ML-r²SCAN with hybrid band edges predicts that the a-Ti0.9Y0.1O1.95/4H-SiC heterojunction (remark: a learned potential made the glass; this method failed a lab check) has a ΔE_c (Ti0.9Y0.1O1.95 relative to 4H-SiC) of -0.43 eV.
ML-r²SCAN with hybrid band edges gives the a-InTaO4/4H-SiC heterojunction (remark: a learned potential made the glass; this method failed a lab check) a ΔE_c (InTaO4 relative to 4H-SiC) of -0.61 eV.
ML-r²SCAN with hybrid band edges gives the a-BeO/SiGe heterojunction (remark: a learned potential made the glass; this method failed a lab check) a ΔE_c (BeO relative to SiGe) of 3.56 eV.
ML-r²SCAN with hybrid band edges predicts that amorphous Al0.6B0.4O1.5 on In2AsP (remark: a learned potential made the glass; this method failed a lab check) has a ΔE_c (Al0.6B0.4O1.5 relative to In2AsP) of 4.12 eV.
ML-r²SCAN with hybrid band edges predicts that the a-Sc0.6Si0.4O1.7/Ge heterojunction (remark: a learned potential made the glass; this method failed a lab check) has a ΔE_c (Sc0.6Si0.4O1.7 relative to Ge) of 3.31 eV.
ML-r²SCAN with hybrid band edges gives amorphous B0.7Si0.3O1.41N0.16 on GaN (remark: a learned potential made the glass; this method failed a lab check) a ΔE_c (B0.7Si0.3O1.41N0.16 relative to GaN) of 4.37 eV.
ML-r²SCAN with hybrid band edges predicts that amorphous Zn0.9Ga0.1O1.05 on 4H-SiC (remark: a learned potential made the glass; this method failed a lab check) has a ΔE_c (Zn0.9Ga0.1O1.05 relative to 4H-SiC) of -1.78 eV.
ML-r²SCAN with hybrid band edges gives the a-Gd0.9Ca0.1O1.45/GaN heterojunction (remark: a learned potential made the glass; this method failed a lab check) a ΔE_c (Gd0.9Ca0.1O1.45 relative to GaN) of 1.32 eV.
ML-r²SCAN with hybrid band edges predicts that the a-CaO0.73P0.18/WS2 monolayer heterojunction (remark: a learned potential made the glass; this method failed a lab check) has a ΔE_c (Ca1O0.73P0.18 relative to WS2) of 2.10 eV.
ML-r²SCAN with hybrid band edges gives the a-P0.6Ta0.4O2.5/InAlAs2 heterojunction (remark: a learned potential made the glass; this method failed a lab check) a ΔE_c (P0.6Ta0.4O2.5 relative to InAlAs2) of 1.43 eV.
ML-r²SCAN with hybrid band edges predicts that the a-Sc0.8Si0.2O1.6/4H-SiC heterojunction (remark: a learned potential made the glass; this method failed a lab check) has a ΔE_c (Sc0.8Si0.2O1.6 relative to 4H-SiC) of 1.13 eV.
ML-r²SCAN with hybrid band edges gives the a-Sm0.8Sc0.2O1.5/4H-SiC heterojunction (remark: a learned potential made the glass; this method failed a lab check; 4f levels left out) a ΔE_c (Sm0.8Sc0.2O1.5 relative to 4H-SiC) of -0.15 eV.